These calculated values have been blurred a little, so none is exact

approximate DFT-HSE06 run on bixbyite indium(III) oxide, complex formed by Si at the In position and Ga at the In position finished: pairing energy (Ga_In^0 + Si_In^1+ ⇌ (Ga_In-Si_In)^1+, energy released on pairing) = 0.08 eV
approximate DFT-HSE06 run on InGaZnO4 (P2/m), Hf on In's site next to a vacancy of Ga, an ordered alloy (remark: Hf_In–v_Ga can rearrange into a lower defect; v_Ga can rearrange into a lower defect) finished: pairing energy (Hf_In^1+ + V_Ga^3- ⇌ (Hf_In-V_Ga)^2-, energy released on pairing) = 1.66 eV